Machine-learning estimates, not calculations

Fe(110) on Ti2N(101) (anti-rutile structure) / ML-predicted r2SCAN+rVV10 (remark: this method has passed no lab check, and failed one on pairs that react) / work of separation 3.42 J/m²
Ti<sub>2</sub>InN(0001)/Cr<sub>5</sub>B<sub>3</sub>(112) interface / ML-predicted r2SCAN+rVV10 / work of separation 5.35 J/m²
tetragonal Ba₂OTe(001)/cubic Tl₂PtCl₆(100) stack / ML-predicted r2SCAN+rVV10 / work of separation 0.42 J/m²
Fm-3m Ag(111) on Fm-3m ThSe(100) / ML-predicted r2SCAN+rVV10 / work of separation 1.32 J/m²
BaNb<sub>4</sub>O<sub>6</sub>(001)/Co<sub>2</sub>FeAl(100) interface / ML-predicted r2SCAN+rVV10 / work of separation 3.15 J/m²
K<sub>2</sub>S<sub>3</sub>(100)/LuNbO<sub>4</sub>(110) interface / ML-predicted r2SCAN+rVV10 / work of separation 0.68 J/m²
P4/mmm MnPd(001) on Pm-3m Ti3InN(110) / ML-predicted r2SCAN+rVV10 / work of separation 3.86 J/m²
Sb(0001) on a LaInO<sub>3</sub>(100) substrate / ML-predicted r2SCAN+rVV10 (remark: this method failed a lab check: a work of adhesion's change between two substrates) / work of separation 0.53 J/m²